Surrogate-model predictions

- Hf0.5Zr0.5O2 in hafnia's polar orthorhombic form, with Hf and Zr in alternate (001) planes, lanthanum on the hafnium site paired with a beryllium atom at an interstitial site: ML-estimated HSE06 (remark: shallow levels aren't counted) energy of the +1/-1 transition below the conduction band bottom 1.14 eV
- monoclinic HfO2, single Nb atom replacing Hf next to In occupying one Hf site: surrogate HSE06 (remark: shallow levels aren't counted) transition level below conduction band (0/-1) 1.67 eV
- α-Al2O3, Cl on O's site next to interstitial K: ML-HSE06 (remark: shallow levels aren't counted) charge transition level (+2/0) below the conduction band minimum 1.09 eV